ML-r2SCAN gives amorphous B66P22Al12 oxide (remark: a learned potential made the glass) an ε_s of 3.95.
ML-r2SCAN predicts that melt-quenched amorphous Al0.76Sc0.24Ox (remark: a learned potential made the glass) has an ε_s of 11.0.